However they are worded, all statements below give machine-learned estimates of the named method's results, not calculations or measurements. Some random noise has been added.

The relaxed work of separation (cost per unit area of detaching the film, with the impurity on the more favourable face) that ML-predicted r2SCAN assigns to Co(0001) on VB(111) (CrB structure) with a sheet density of 4.3e14 H atoms per cm² between them (remark: not checked against measurements) is about 4.70 J/m2.
Applied to Y at a site normally held by Si and a single Na atom replacing Ge on neighbouring sites in SiGe (remark: all defects neutral), ML-predicted HSE06 gives the pairwise binding energy as 3.57 eV.
The attachment energy (one extra neutral interstitial joining a neutral cluster, positive if bound) that ML-predicted HSE06 assigns to the Hf interstitial added to the SnV cluster in Ge (Fd-3m) is 2.9 eV.
The value we adopt for the ML-predicted r2SCAN segregation energy (minimum dopant energy over interface sites minus its energy within the semiconductor) of the Nb interstitial where Hf meets Si(110) (remark: an idealized interface) is -2.4 eV.
For an overlayer of NiAl(110) on Ta2C(01-12) (anti-CdI2 structure) with F at a dose of 8.8e14 cm^-2 at the buried interface (remark: not checked against measurements), the work of separation (relaxed, with the impurity staying on whichever surface gives the lower energy) at the ML-predicted r2SCAN level of theory is about 0.7 J/m2.
Q: What is the ML-predicted HSE06 binding energy (separated minus paired, all defects neutral) for a defect pair in bixbyite In2O3 with Cl on the O sublattice next to the S_i defect? A: 1.3 eV.
ML-predicted HSE06 | the nearest-neighbour configuration of As at a site normally held by Se and a vacancy on the Mo sublattice in monolayer MoSe2 | pair stabilization energy (energy saved by combining two neutral defects into a neutral complex) | 1.57 eV
The ML-predicted HSE06 value of the binding energy (neutral pair relative to its separate neutral parts, positive if bound) for one Sn atom in place of a host Ge atom and interstitial O on neighbouring sites in Ge (Fd-3m) is 0.2 eV.
The ML-predicted HSE06 value of the incremental interstitial binding energy for the dopant-decorated vacancy BiV in Ge (Fd-3m) with Mo at an interstitial site attached (remark: all defects neutral) is about 2.29 eV.
For reference, the ML-predicted HSE06 association energy (energy released on pairing, with all species neutral) for the nearest-neighbour configuration of an interstitial Pt atom and Te on the P sublattice in GaP (F-43m) is 0.70 eV.
Using ML-predicted HSE06, we find that the pair binding energy (neutral charge states, negative if unbound) for Ni substituting for Si immediately neighbouring Ti on the Si sublattice in silicon is about 1.2 eV.
If ML-predicted HSE06 is used for a single Co atom replacing Ga as a nearest neighbour of Nb substituting for Ga in GaAs (F-43m), the resulting pair binding energy (neutral charge states, negative if unbound) is 0.64 eV.
